Surrogate-model predictions

According to ML-predicted HSE06, the N_i–Ca_Hf center in monoclinic hafnia [P2_1/c, No. 14] (remark: shallow levels aren't counted) has a transition level below conduction band (+3/+1) of 5.14 eV.
According to surrogate HSE06, the Y_Si–Cd_Si center in quartz (silica) [P3_221, No. 154] (remark: shallow levels aren't counted) has a transition level below conduction band (-1/-2) of 4.63 eV.